Estimates only: a machine-learned model predicted what each named method would give, and no value below is a calculation or measurement. Some random noise has been added.

Method: ML-predicted DFT-HSE06; property: pair binding energy (neutral pair from neutral constituents, positive means attraction); structure: the complex formed by phosphorus incorporated on the oxygen sublattice and carbon incorporated on the oxygen sublattice in rock-salt magnesium oxide; value: 1.1 eV.
In this work, the binding energy (positive if they attract) (between neutral defects) for the Cu_Ti–Ge_Ti pair in rutile TiO₂ (No. 136) at the ML-predicted DFT-HSE06 level is about 0.40 eV.
For reference, the ML-predicted DFT-HSE06 association energy for neutral defects (energy cost of separating the pair) for a boron–oxygen defect pair (B_i–O_i) in zinc-blende GaAs is about 2.43 eV.
Turning to Se on O's site next to interstitial F in HfO2 (Pca21), the ML-predicted DFT-HSE06 binding energy (positive if they attract) (between neutral defects) amounts to 0.2 eV.
In the case of the (Cl_{O}–Ni_{In}) defect complex in bixbyite indium(III) oxide, the binding energy (positive if they attract) (between neutral defects) from ML-predicted DFT-HSE06 is 1.0 eV.
The short answer is that the ML-predicted DFT-HSE06 pair binding energy for neutral defects (energy cost of separating the pair) for a complex of the vanadium interstitial and substitutional Ag on the Y site in cubic Y2O3 (No. 206) is 6.95 eV.
Based on ML-predicted DFT-HSE06, the pairing energy for neutral pair from neutral constituents (isolated defects minus complex) for a hydrogen interstitial paired with bromine at a substitutional site in C (Fd-3m) is estimated at 1.74 eV.
For the pair binding energy (energy of the isolated neutral defects minus that of the neutral pair) for the Zr_Te substitutional defect paired with an extra Hf atom on the monolayer at nearest-neighbour distance in 1L molybdenum ditelluride, the ML-predicted DFT-HSE06 value is about 1.4 eV.
For a system consisting of a pair made of the Zr interstitial and In at the Si position in beta-Si₃N₄, the ML-predicted DFT-HSE06 binding energy of the complex (energy released on pairing) for neutral defects is 5.4 eV.
Modelling Fe_{i}-Zr_{i} in ZnTe with ML-predicted DFT-HSE06, one finds that the binding energy of the complex for neutral pair from neutral constituents (positive = bound) is 1.9 eV.
